CaP2 [Cmce] by ML-DFT-r2SCAN → average electron effective mass 0.51 m_e
SrNdFe3O7 [Cmm2] by ML-DFT-r2SCAN → average electron effective mass 15.1 m_e